Surrogate-model predictions

ML-estimated r2SCAN+rVV10 gives Ir2P(110) (Fm-3m) on a Mo3Al2C(110) (P4_132) substrate a work of separation of 4.3 J/m2.

ML-estimated r2SCAN+rVV10 predicts that CrO2(110) (P4_2/mnm) on an As2Se3(010) (P2_1/c) substrate (remark: this method failed a lab check: work of separation) has a work of separation of 0.7 J/m2.

ML-estimated r2SCAN+rVV10 predicts that TiTc(100) (Pm-3m) on a MoTe2(0001) (P6_3/mmc) substrate (remark: this method failed a lab check: work of separation) has a work of separation of 1.6 J/m2.

ML-estimated r2SCAN+rVV10 gives P63/mmc Hf3Al3C5(0001) on C2/c BiO2(100) (remark: this method failed a lab check: work of separation) a work of separation of 3 J/m2.

ML-estimated r2SCAN+rVV10 predicts that Ir(100) (Fm-3m) on a FePt(100) (P4/mmm) substrate has a work of separation of 5.8 J/m2.

ML-estimated r2SCAN+rVV10 predicts that a Pd(111)/V-terminated A15-type V3Si(001) stack (remark: this method has passed no lab check, and failed one on pairs that react) has a work of separation of 4.4 J/m2.

ML-estimated r2SCAN+rVV10 predicts that an Au(111)/Al-terminated 211 MAX-type Ti2AlN(0001) stack (remark: this method has passed no lab check, and failed one on pairs that react) has a work of separation of 3.3 J/m2.

ML-estimated r2SCAN+rVV10 gives Pnma Ba3GeO(010) on F-43m BN(100) a work of separation of 1.9 J/m2.

ML-estimated r2SCAN+rVV10 gives V2AlC(10-10) (P6_3/mmc) on a BiF3(010) (Pnma) substrate (remark: this method failed a lab check: work of separation) a work of separation of 0.8 J/m2.

ML-estimated r2SCAN+rVV10 predicts that Co2FeAl(111) (Fm-3m) on a PrB6(111) (Pm-3m) substrate has a work of separation of 3.1 J/m2.

ML-estimated r2SCAN+rVV10 gives TiN(100) (Fm-3m) on a NdCd(110) (Pm-3m) substrate a work of separation of 1.5 J/m2.

ML-estimated r2SCAN+rVV10 predicts that TaMoN(001) (P4/nmm) on a TiB(210) (Pnma) substrate has a work of separation of 3.9 J/m2.

ML-estimated r2SCAN+rVV10 predicts that a Pb(111)/Ca-terminated orthorhombic perovskite-type CaTiO3(010) stack (remark: this method failed a lab check: a work of adhesion's change between two substrates) has a work of separation of 0.5 J/m2.

ML-estimated r2SCAN+rVV10 gives Pm-3m NbRh3(100) on Fd-3m Ti2C(100) a work of separation of 4.3 J/m2.

ML-estimated r2SCAN+rVV10 predicts that PtGe2(010) (Pnnm) on a PtGe(011) (Pnma) substrate has a work of separation of 2.1 J/m2.

ML-estimated r2SCAN+rVV10 gives Pm-3m Ti3InN(100) on Cmcm TlI(001) (remark: this method failed a lab check: work of separation) a work of separation of 1 J/m2.

ML-estimated r2SCAN+rVV10 predicts that F-43m AlSb(110) on I-42d CdSnAs2(101) has a work of separation of 0.8 J/m2.

ML-estimated r2SCAN+rVV10 gives Nd(0001) (P6_3/mmc) on a SrPd2(111) (Fd-3m) substrate a work of separation of 1.9 J/m2.

ML-estimated r2SCAN+rVV10 predicts that Ta3S2(010) (Aem2) on a Pa(110) (I4/mmm) substrate has a work of separation of 2.4 J/m2.

ML-estimated r2SCAN+rVV10 predicts that SnF3(110) (Fm-3m) on a Sc2S3(001) (Fddd) substrate has a work of separation of 0.7 J/m2.

ML-estimated r2SCAN+rVV10 gives BaAg2(011) (Imma) on a Zn2SnO4(001) (Imma) [spinel (100)] substrate (remark: this method failed a lab check: work of separation) a work of separation of 1.8 J/m2.

ML-estimated r2SCAN+rVV10 predicts that FePt(001) (P4/mmm) on a SrTa2O6(100) (Pnma) substrate (remark: this method failed a lab check: work of separation) has a work of separation of 1.4 J/m2.

ML-estimated r2SCAN+rVV10 gives Co(111) (Fm-3m) on a CaHI(001) (P4/nmm) substrate (remark: this method failed a lab check: work of separation) a work of separation of 0.3 J/m2.

ML-estimated r2SCAN+rVV10 gives P4/mmm BaNb4O6(001) on Fm-3m YB12(110) a work of separation of 1.6 J/m2.